The ML-estimated characteristic Debye temperature of Ti0.3Sc0.7 is 247 K.
VMnSmO5: ML-estimated fundamental band gap = 2.6 eV
Reminder to self: ML-estimated Debye θ of SeB0.49Mn0.51Ge = 332 K.
"FeEu6HO11","ML-estimated linear thermal expansion coefficient","6.0 10⁻⁶/K"